Estimated by a model fitted to DFT

With ML-HSE, we obtain for cobalt on the silicon site next to oxygen on the silicon site in 4H-carborundum (remark: shallow levels aren't counted) a transition level below conduction band (+1/0) of 2.16 eV.
With surrogate HSE, we obtain for sulfur on the oxygen site next to strontium on the zirconium site in baddeleyite (zirconium oxide) (remark: shallow levels aren't counted) a transition level below conduction band (+4/+2) of 3.69 eV.